Values estimated by a neural network for materials that may not exist.

With ML-r2SCAN meta-GGA, we obtain for a-HfBCN (atomic ratio Hf:B:C:N = 23:25:42:10, mass density 2.850 g cm⁻³) (remark: a learned potential made the glass) a static dielectric constant of 15.4.

With ML-r2SCAN meta-GGA, we obtain for the (110) InAg2Zr surface in Fm-3m, No. 225 an electron work function of 4.46 eV.

Calculations on Ag3ZnLa5O10 in P21/c with ML-r2SCAN meta-GGA yield an effective mass (holes) of 2.21 m₀.

Calculations on the (10-11) PtV2C surface in R-3m, No. 166 with ML-r2SCAN meta-GGA yield an electron work function of 4.24 eV.

With ML-r²SCAN+rVV10, we obtain for a-NbAsTe (atomic ratio Nb:As:Te = 33:7:60) (remark: a learned potential made the glass) a formation energy per atom of -0.28 eV atom⁻¹.

With an ML model of a dielectric-dependent hybrid + SOC, we obtain for the interface of BaZrO3 with KNbO3 (substrate: SrTiO3(001)) (remark: this method failed a lab check) a VBO (first layer − the second layer) of -0.13 eV.

With ML-r²SCAN with HSE06 band edges, we obtain for N on S's site in Cd6SeS5 in Pbcm (in the growth that favours it most) (remark: further charges may be stable) a formation energy (EF = Eg/2) of 3.11 eV.

Calculations on CrRu4Ti in C2/m, No. 12 with ML-r2SCAN meta-GGA yield a heat of formation of -0.13 eV atom⁻¹.